formula; space group; system; theory; remark; result
Tutton salt Rb2Mg(SO4)2·6H2O; -; -; ML-r²SCAN; -; estimated volume deformation potential of the minimum direct band gap -4.21 eV
Ba6Te2Se2SO; P-1; -; ML-r2SCAN+rVV10; -; estimated volume deformation potential of the minimum direct band gap 1.84 eV
EuBeOS; P6_3mc, no. 186; -; ML-r²SCAN; -; constant-volume specific heat (Cv, 298 K) 0.376 kJ/(kg K)
Y-In-Mg compound Y2InMg3; Cmmm, no. 65; -; ML-r²SCAN; -; estimated electronic band gap Eg with SOC included 0.00 eV
Mn6Re5Pd; Immm; -; ML-r²SCAN; probably metallic, and in good metals electrons carry most of the heat; minimum lattice thermal conductivity 1.00 W/mK
V2N3O3; Pmn2_1, no. 31; -; ML-r²SCAN; -; transverse contraction ratio 0.263
mercury niobium selenide HgNb2Se6; Pbca, no. 61; -; ML-r2SCAN shifted to the HSE06 gap; -; index of refraction for c-polarized light (589 nm) 3.86
ScSiRhPd; Pmmm, no. 47; -; ML-r²SCAN; -; hyperbolic bandwidth 0.000 eV
Zr-Ir-Co compound Zr6IrCo2; P-62m, no. 189; -; ML-r²SCAN; -; mean imaginary dielectric constant ε₂ due to interband transitions at wavelengths of 800 to 2500 nm 50.2
Ir-Ru-Zn compound Ir2Ru3Zn3; Pmmm, no. 47; -; ML-r²SCAN; -; C66 137.9 GPa
Sr2SnTe3F2; Pnma; -; ML-r2SCAN+rVV10 and r2SCAN; -; effective LO phonon energy ħω_LO 22.5 meV
ZrNI; Pmmn, no. 59; -; ML-r2SCAN+SOC; -; spin-splitting parameter α of the conduction band 0.0000 eV Å
InCo2SiSnAs; P4mm, no. 99; -; ML-r²SCAN; -; unscreened free-electron (Drude) plasma energy 3.93 eV
Al4SiBi8As2; P-3m1, no. 164; -; ML-r2SCAN+rVV10; -; imaginary part of the interband dielectric function at 0.5 eV 24.1
Fe-Pd-Mo compound Fe64PdMo63; Pm-3m, no. 221; -; ML-r²SCAN; -; mean atomic volume 13.6 Å3/atom
Si2Sn4Mo3N4; P63mc; -; ML-r²SCAN; -; C11 276 GPa
manganese cobalt platinum carbide Mn2CoPtC; R3m, no. 160; -; ML-r²SCAN; -; ωp,min 2.42 eV
tetragonal Ta3B2(100)/rhombohedral CaCN2(01-12); -; -; ML-r2SCAN+rVV10; -; shortest interfacial contact distance 2.12 Å
cesium beryllium sulfide Cs2Be3S4; Ibam, no. 72; -; ML-r²SCAN; -; me* along c 0.69 m0
SmSr4SiS4; Pban, no. 50; neutral sulfur-site vacancy; ML-r²SCAN; 4f moments left out; change in total cell magnetization due to one vacancy 0.004 μ_B
lithium rubidium vanadium oxide Li2Rb2V2O7; P-1, no. 2; -; ML-r2SCAN+SOC; -; VB spin-splitting coefficient α 0.0000 eV Å
HfAl15Co3BIrRh2; C2, no. 5; -; ML-r²SCAN; -; intensity reflection coefficient at 633 nm 50.9 %
V5Zn2Ga2SnO14; Pmna; -; ML-r2SCAN+U; -; elastic modulus (E) 195 GPa
In-Mg-Zn compound InMgZn; P2_1/m, no. 11; neutral indium-site vacancy, In-rich; ML-r²SCAN; -; formation energy of the unrelaxed defect 0.90 eV
Ta2(SeO3)2(SeO4); C2/c; -; ML-r2SCAN+SOC; -; energy separation of the spin-split valence bands 0.00 meV
Sc2Mn2N; P-3m1; -; ML-r²SCAN; -; magnetic energy difference ΔE = E_other − EFM (lowest-energy other order) -161 meV per magnetic atom
Sr-Rh-Ni compound SrRh4Ni12; Im-3, no. 204; -; ML-r²SCAN; -; light transmittance τv of a 10 nm layer 18.7 %
cubic Ir(110)/α-Pt2Si(100); -; -; ML-r2SCAN+rVV10; -; shortest interfacial contact distance 2.40 Å
Ba2Sn3BiIr2S13; Pmm2, no. 25; -; ML-r2SCAN+rVV10; -; maximum plasma frequency 1.38 eV
Th-Rh compound Th3Rh4; R-3, no. 148; -; ML-r²SCAN; -; solar-weighted absorptance of an optically thick sample 42.8 %
cesium sodium titanium oxide Cs2Na2TiO4; P-1, no. 2; -; ML-r²SCAN; -; vib. free energy (600 K) -120 meV per atom
Ca3AgSn9IrF43; P-1, no. 2; -; ML-r2SCAN shifted to the HSE06 gap; -; linear absorption coefficient (direct transitions, 589 nm) 0.1 per μm